Machine-learning estimates, not calculations

According to ML-estimated r2SCAN+rVV10, P2/c ScNbO$_4$(11$\bar{1}$) grown on C2/c Y$_2$GeO$_5$(10$\bar{1}$) has a work of separation of 1.46 J/m².

According to ML-estimated r2SCAN+rVV10, C2/c Li$_3$TaO$_4$(001) grown on I4/mcm Ba$_3$TiS$_5$(001) has a work of separation of 0.9 J/m².

According to ML-estimated r2SCAN+rVV10, R$\bar{3}$c AlF$_3$(0001) grown on Pnma PbBr$_2$(001) has a work of separation of 0.33 J/m².

At the ML-estimated r2SCAN+rVV10 level, C2/m Pt$_3$Si(110) grown on P6$_3$mc GaN(10$\bar{1}$0) (remark: this method failed a lab check: work of separation) shows a work of separation of 2.51 J/m².

At the ML-estimated r2SCAN+rVV10 level, I4$_1$md NbAs(001) grown on Pm$\bar{3}$m YPd$_3$(110) shows a work of separation of 3.92 J/m².

According to ML-estimated r2SCAN+rVV10, R$\bar{3}$m PtCoO$_2$(0001) grown on Pm$\bar{3}$n Mo$_3$Ge(111) has a work of separation of 5.7 J/m².

At the ML-estimated r2SCAN+rVV10 level, Pm$\bar{3}$m Sr$_3$SnO(110) grown on P4$_2$/mmc PtS(101) (remark: this method failed a lab check: work of separation) shows a work of separation of 1.71 J/m².

According to ML-estimated r2SCAN+rVV10, R32 Ni$_3$Se$_2$(01$\bar{1}$2) grown on R$\bar{3}$ CaSnO$_3$(01$\bar{1}$2) (remark: this method failed a lab check: work of separation) has a work of separation of 0.53 J/m².

According to ML-estimated r2SCAN+rVV10, Pm$\bar{3}$m LaZn(110) grown on F$\bar{4}$3m GaN(110) (remark: this method failed a lab check: work of separation) has a work of separation of 2.21 J/m².

At the ML-estimated r2SCAN+rVV10 level, I$\bar{4}$2m Cu$_2$HgGeS$_4$(110) grown on Pa$\bar{3}$ SrN$_2$O$_6$(110) shows a work of separation of 0.33 J/m².

According to ML-estimated r2SCAN+rVV10, Pm$\bar{3}$m VTc(110) grown on P$\bar{3}$m1 Ag$_2$F(10$\bar{1}$0) has a work of separation of 2.73 J/m².

According to ML-estimated r2SCAN+rVV10, Fd$\bar{3}$m Ge(111) grown on Cmcm Al$_2$TiO$_5$(010) has a work of separation of 1.16 J/m².